# Estimates from a network trained on simulations

Within ML-HSE06, TiMo(VO4)3 in R-3 is found to have an estimated energy gap of 0.9 eV.
C10H10FN2O2V in C2/c was studied in ML-HSE06, where its estimated energy gap equals 3.6 eV.
Within ML-HSE06, ordered Rb0.5Li0.5Pu2ZnO8 in P-43m is found to have an estimated energy gap of 2.3 eV.
Within ML-HSE06, K2SF8 in C2/m is found to have an estimated energy gap of 6.4 eV.